{"compound": "AuBi5Sn5Sr8", "space_group": "No. 11", "method": "ML-r²SCAN+rVV10", "Re(ε) at 633 nm": 8.2}
{"compound": "Pd7Ni2InNb8Mg2", "space_group": "No. 2", "method": "ML-DFT-r2SCAN", "Re(ε) at 633 nm": -6.8}
{"compound": "In4TiFe3", "space_group": "No. 123", "method": "ML-DFT-r2SCAN", "Re(ε) at 633 nm": 2.7}
{"compound": "GaAl2Pd4Hf", "space_group": "No. 123", "method": "ML-DFT-r2SCAN", "Re(ε) at 633 nm": -0.7}
{"compound": "Co12Gd4Sb", "space_group": "No. 229", "method": "ML-DFT-r2SCAN", "Re(ε) at 633 nm": 1.6}
{"compound": "Au2Ru2CoV3", "space_group": "No. 69", "method": "ML-DFT-r2SCAN", "Re(ε) at 633 nm": 0.9}
{"compound": "Ba12Re6Si11Pd3", "space_group": "No. 143", "method": "ML-DFT-r2SCAN", "Re(ε) at 633 nm": 7.1}
{"compound": "TiCr", "space_group": "No. 221", "method": "ML-DFT-r2SCAN", "Re(ε) at 633 nm": 10.5}
{"compound": "Zr2Pt3Co4Ge", "space_group": "P-4m2", "method": "ML-DFT-r2SCAN", "Re(ε) at 633 nm": 0.8}
{"compound": "NiRh3Ge4", "space_group": "Pm", "method": "ML-DFT-r2SCAN", "Re(ε) at 633 nm": 10.2}
{"compound": "Pd30MoCu2Ga7", "space_group": "No. 6", "method": "ML-DFT-r2SCAN", "Re(ε) at 633 nm": -9.8}
{"compound": "Lu15Al12Sn10Ge8", "space_group": "P-3m1", "method": "ML-DFT-r2SCAN", "Re(ε) at 633 nm": 5.4}
{"compound": "CuPdY2Si4", "space_group": "No. 38", "method": "ML-DFT-r2SCAN", "Re(ε) at 633 nm": 0.0}
{"compound": "Mg6Gd2Ge3", "space_group": "No. 189", "method": "ML-DFT-r2SCAN", "Re(ε) at 633 nm": 8.8}
{"compound": "In9HfLa2", "space_group": "No. 123", "method": "ML-DFT-r2SCAN", "Re(ε) at 633 nm": -13.5}
{"compound": "AuNiInZr", "space_group": "No. 6", "method": "ML-DFT-r2SCAN", "Re(ε) at 633 nm": 6.2}